Machine-learning estimates, not calculations

wurtzite ZnO [P63mc], N on O's site next to interstitial F by ML-predicted HSE06 hybrid DFT (remark: shallow levels aren't counted) -> (4+/2+) CTL above the VBM 0.42 eV
o-hafnium oxide [Pca21], substitutional I impurity at the O site neighboring a substitutional Zr impurity at the Hf site by surrogate HSE06 hybrid DFT (remark: shallow levels aren't counted) -> (+/-) CTL above the VBM 5.02 eV
4H-silicon carbide, substitutional F impurity at the C site neighboring a C interstitial by estimated HSE06 hybrid DFT (remark: shallow levels aren't counted) -> (+/0) CTL above the VBM 2.19 eV
α-quartz silica [P3221], substitutional Re impurity at the Si site neighboring a Si-site vacancy by estimated HSE06 hybrid DFT (remark: shallow levels aren't counted) -> (3+/2+) CTL above the VBM 0.2 eV
HfZrO4 [Pc], S on O's site next to Ti on Hf's site, an ordered alloy by ML-estimated HSE06 hybrid DFT (remark: shallow levels aren't counted) -> (0/-) CTL above the VBM 3.86 eV
bixbyite indium oxide, substitutional Mo impurity at the In site neighboring a substitutional Y impurity at the In site by surrogate HSE06 hybrid DFT (remark: shallow levels aren't counted) -> (2+/+) CTL above the VBM 2.36 eV
rutile (titanium dioxide), substitutional As impurity at the O site neighboring an O-site vacancy by surrogate HSE06 hybrid DFT (remark: shallow levels aren't counted) -> (+/-) CTL above the VBM 3.23 eV
β-silicon nitride, substitutional B impurity at the Si site neighboring a substitutional Zr impurity at the Si site by estimated HSE06 hybrid DFT (remark: shallow levels aren't counted) -> (-/2-) CTL above the VBM 4.94 eV